Learned estimates of DFT results (not first-principles results).

Calculations on Fr3TaHgF8 (P4/mbm, No. 127) with ML-r2SCAN shifted to the HSE06 gap yield a direct optical absorption onset E_onset at 1 μm⁻¹ of 4.03 eV. Calculations on Na2LaNpO6 (P21, No. 4) with ML-r2SCAN shifted to the HSE06 gap yield a direct optical absorption onset E_onset at 1 μm⁻¹ of 3.39 eV. Calculations on EuMn2O5 (Pbam, No. 55) with ML-r2SCAN+U shifted to the HSE06 gap yield a direct optical absorption onset E_onset at 1 μm⁻¹ of 2.30 eV. Calculations on Rb2LiNp3O12 (R-3m, No. 166) with ML-r2SCAN shifted to the HSE06 gap+SOC yield a direct optical absorption onset E_onset at 1 μm⁻¹ of 2.55 eV. Calculations on KScGe2Br8 (P-1, No. 2) with ML-r2SCAN+rVV10 shifted to the HSE06 gap yield a direct optical absorption onset E_onset at 1 μm⁻¹ of 3.47 eV. With ML-r2SCAN+rVV10 shifted to the HSE06 gap, we obtain for BaSr3Cd3Sn4As8 (Pc, No. 7) a direct optical absorption onset E_onset at 1 μm⁻¹ of 1.04 eV. Calculations on SrLaInS4 (P21/m, No. 11) with ML-r2SCAN+rVV10 shifted to the HSE06 gap yield a direct optical absorption onset E_onset at 1 μm⁻¹ of 3.25 eV. With ML-r2SCAN+rVV10 shifted to the HSE06 gap, we obtain for Ge7PH5N (Cc, No. 9) a direct optical absorption onset E_onset at 1 μm⁻¹ of 1.83 eV. Calculations on Fe2GaN3 (C2/c) with ML-r2SCAN shifted to the HSE06 gap yield a direct optical absorption onset E_onset at 1 μm⁻¹ of 2.22 eV. With ML-r2SCAN+rVV10 shifted to the HSE06 gap, we obtain for TeH24SN4O22 (P-1, No. 2) a direct optical absorption onset E_onset at 1 μm⁻¹ of 6.06 eV. With ML-r2SCAN+U shifted to the HSE06 gap, we obtain for NbH4FeMo2O8 (Pnma, No. 62) a direct optical absorption onset E_onset at 1 μm⁻¹ of 2.86 eV. Calculations on LiAc2HS3 (Immm, No. 71) with ML-r2SCAN shifted to the HSE06 gap yield a direct optical absorption onset E_onset at 1 μm⁻¹ of 3.22 eV. With ML-r2SCAN+rVV10 shifted to the HSE06 gap, we obtain for Bi3InO6 (Ia-3, No. 206) a direct optical absorption onset E_onset at 1 μm⁻¹ of 3.44 eV. Calculations on AgGaTeS (I212121) with ML-r2SCAN+rVV10 shifted to the HSE06 gap yield a direct optical absorption onset E_onset at 1 μm⁻¹ of 1.72 eV. Calculations on Ba2AlCu2F11 (P32, No. 145) with ML-r2SCAN+U shifted to the HSE06 gap yield a direct optical absorption onset E_onset at 1 μm⁻¹ of 5.43 eV. Calculations on KRb4Te2Au (P21/m) with ML-r2SCAN shifted to the HSE06 gap+SOC yield a direct optical absorption onset E_onset at 1 μm⁻¹ of 2.39 eV. With ML-r2SCAN+rVV10 shifted to the HSE06 gap, we obtain for FrAgMgSe2 (I-4m2) a direct optical absorption onset E_onset at 1 μm⁻¹ of 2.50 eV. With ML-r2SCAN+rVV10 shifted to the HSE06 gap, we obtain for C15H13BrZr4O2 (R3) a direct optical absorption onset E_onset at 1 μm⁻¹ of 3.23 eV. With ML-r2SCAN+rVV10 shifted to the HSE06 gap, we obtain for MoBr2Cl2 (C2/m) a direct optical absorption onset E_onset at 1 μm⁻¹ of 1.41 eV. With ML-r2SCAN+rVV10 shifted to the HSE06 gap, we obtain for CsNaSiS3 (P-1, No. 2) a direct optical absorption onset E_onset at 1 μm⁻¹ of 4.45 eV. With ML-r2SCAN+rVV10 shifted to the HSE06 gap, we obtain for Na2PuInGe3Te4 (P212121) a direct optical absorption onset E_onset at 1 μm⁻¹ of 1.37 eV. Calculations on Ag2AlGaS4 (Pmn21, No. 31) with ML-r2SCAN shifted to the HSE06 gap+SOC yield a direct optical absorption onset E_onset at 1 μm⁻¹ of 2.63 eV. Calculations on Ba2SeTe (R3m, No. 160) with ML-r2SCAN+rVV10 shifted to the HSE06 gap yield a direct optical absorption onset E_onset at 1 μm⁻¹ of 2.86 eV. Calculations on Cs8VAs14O3F (P1, No. 1) with ML-r2SCAN+rVV10 shifted to the HSE06 gap yield a direct optical absorption onset E_onset at 1 μm⁻¹ of 1.63 eV. With ML-r2SCAN shifted to the HSE06 gap, we obtain for ScRhO4 (P21/c, No. 14) a direct optical absorption onset E_onset at 1 μm⁻¹ of 1.31 eV. With ML-r2SCAN+rVV10 shifted to the HSE06 gap, we obtain for PH4N8Zn4 (Pc, No. 7) a direct optical absorption onset E_onset at 1 μm⁻¹ of 3.92 eV. Calculations on Al6Zn3In4Te3Se15 (P-1) with ML-r2SCAN+rVV10 shifted to the HSE06 gap yield a direct optical absorption onset E_onset at 1 μm⁻¹ of 2.35 eV. With ML-r2SCAN+U shifted to the HSE06 gap, we obtain for Mg7CoSi4O16 (P-1) a direct optical absorption onset E_onset at 1 μm⁻¹ of 6.06 eV. With ML-r2SCAN shifted to the HSE06 gap, we obtain for Mg2[As2O4(OH)](OH) (Cmmm, No. 65) a direct optical absorption onset E_onset at 1 μm⁻¹ of 5.73 eV. Calculations on Cs3CrO4F (I4/mcm) with ML-r2SCAN shifted to the HSE06 gap yield a direct optical absorption onset E_onset at 1 μm⁻¹ of 4.38 eV. Calculations on PbInVCl6 (P312) with ML-r2SCAN+U+rVV10 shifted to the HSE06 gap yield a direct optical absorption onset E_onset at 1 μm⁻¹ of 1.68 eV. With ML-r2SCAN+rVV10 shifted to the HSE06 gap, we obtain for C12H18Cl2N2PdS (P-1, No. 2) a direct optical absorption onset E_onset at 1 μm⁻¹ of 3.81 eV.